Approximate values from a learned model for materials that may not exist:

We ran an ML model of a learned potential on Se74Ge17Sb9 glass and found that its density ρ is 4.3 g/cm^3.

When InF3(0001) (R-3c) deposited on Sr2Nb2O7(010) (Cmc21) is calculated with ML-r2SCAN+rVV10 (remark: this method failed a lab check), the W_sep is 0.9 J m-2.

When the (100) surface of RbSrPS4 (space group Pnma) (from the bulk band edges) is calculated with ML-HSE, the valence band maximum below the vacuum level is 5.4 eV.

When an InAs1−xPx (x = 0.9375)/In0.1875Ga0.8125As0.375Sb0.625 heterostructure grown on InP(001) is calculated with ML-HSE06 + spin-orbit coupling (remark: this method failed a lab check), the VBO (first layer − the second layer) is -1.0 eV.

When BaInMnO6 (barium indium manganese oxide) (space group P-6c2) is calculated with ML-r2SCANh, the predicted energy band gap is 1.6 eV.

When the (21-2) Ge3Li4O8 surface (space group P2/c) is calculated with ML-r²SCAN, the surface energy is 0.9 J m-2.

When OsO2 (osmium oxide) (space group Cmm2) is calculated with ML-r2SCAN, quasi-harmonic to first order, the r2SCAN-calculated average linear thermal expansivity at T = 300 K is 4 ×10⁻⁶ K⁻¹.

We ran ML-r2SCAN+rVV10 on the neutral point defect V_{O} in Sc2Tl4O9 (scandium thallium oxide) (space group P-3c1) (μ_O at the O-rich limit) and found that its formation energy E_f is 2.1 eV.

When NbTe4(100) (P4/mcc) deposited on NaMgAs(001) (P4/nmm) is calculated with ML-r2SCAN+rVV10 (remark: this method failed a lab check), the W_sep is 0.4 J m-2.

When the point defect Al_{Hf} in Hf2N2S (space group P-3m1) is calculated with ML-HSE (remark: further charges may be stable), the acceptor ionization energy (0/-1) is 0.0 eV.

When YRhH6 (space group R-3m) is calculated with ML-HSE, the predicted energy band gap is 1.9 eV.

We ran ML-r²SCAN on the (211) surface of Nb12GaGe3 (space group Fm-3) and found that its surface energy is 2.1 J m-2.